## Sr2MgBiGe in Cmc21, No. 36
ML-r2SCAN+rVV10 and r2SCAN results
11 component of the elastic stiffness tensor in Voigt notation: 73 GPa

## Y15Tm5Al6Ir2 in P63/mmc
ML-DFT-r2SCAN results
11 component of the elastic stiffness tensor in Voigt notation: 104 GPa